# Output of a DFT surrogate for materials that may not exist (not calculations)

With ML-r2SCAN, we obtain for NaMgCl3 in R-3 a high-frequency dielectric constant of 2.58.
Calculations on AsPSr3 in P2_1/c, no. 14 with ML-r2SCAN yield a directionally averaged lattice thermal conductivity κl at 300 K for a monoisotopic composition (Peierls–Boltzmann equation, r2SCAN) of 1.40 W/mK.
With ML-r2SCAN, we obtain for Ca3Hf2N6Np in C2/m, no. 12 a shear modulus G of 120 GPa.
With ML-r2SCAN, we obtain for the (211) surface of TaReRuIn in F-43m a surface energy σ of 2.35 J/m^2.
With ML-r2SCAN+rVV10 with HSE06 band edges, we obtain for Rh (001) deposited on trigonal boria-type B2O3 (01−11) a Schottky barrier height for electrons of 3.62 eV.
Calculations on Mn as a dilute alloying solute in β-tungsten with ML-r2SCAN yield a heat of solution ΔH_sol from the pure element of 0.48 eV.
Calculations on the Ga0.625Al0.375As/AlAs heterojunction on InP(001) with ML-HSE06 + spin-orbit coupling (remark: this method failed a lab check) yield a conduction band offset Ec(AlAs) − Ec(Al0.375Ga0.625As) of 0.03 eV.
With ML-r2SCAN+rVV10 with HSE06 band edges, we obtain for P4/mbm YB4(100) on P-3m1 ZrS2(0001) (remark: this method failed a lab check) a Schottky barrier height for electrons of 0.25 eV.
With ML-r2SCAN+rVV10, we obtain for a Lu (0001) (P6_3/mmc)/Mo3Ge (111) (Pm-3n) stack (remark: this method failed a lab check) a work of separation of 3.98 J/m^2.
Calculations on the Sb2Te2Se (0001) (R-3m)/Mg4Nb2O9 (0001) (P-3c1) interface with ML-r2SCAN+rVV10 with HSE06 band edges yield a valence band offset Ev(Sb2Te2Se) − Ev(Mg4Nb2O9) of 1.60 eV.
With ML-DD-RSH-CAM, we obtain for a vacancy on the O sublattice in MgO2Zn in P4/mmm, no. 123 (remark: further charges may be stable) a (-/0) level relative to the valence band maximum of 5.19 eV.
Calculations on Nb (110) deposited on FeB-type TiSi (001) with ML-r2SCAN+rVV10 (remark: this method failed a lab check) yield a work of separation of 3.78 J/m^2.
With ML-HSE06 on a learned potential's paths, we obtain for O diffusion via vacancies in Ba2Fe2GeO7 in P2_12_12_1, no. 19 (ion charge: -2, path: the easiest) a barrier height for migration of 0.62 eV.
Calculations on a vacancy on the Te sublattice in Ga4Sb2SnTe in I-42m, no. 121 (growth conditions giving the lowest defect formation energy) with ML-r2SCAN+rVV10 with HSE06 band edges (remark: further charges may be stable) yield a formation energy ΔEf with the Fermi level at the center of the bandgap of 2.36 eV.
Calculations on LuSi2F11 in Ibam (at 300 K) with ML-r2SCAN yield a lattice thermal conductivity without isotope scattering of 1.66 W/mK.
Calculations on Ni with Ca in solid solution (700 K) with ML-r2SCAN yield a grain boundary segregation free energy of -1.60 eV.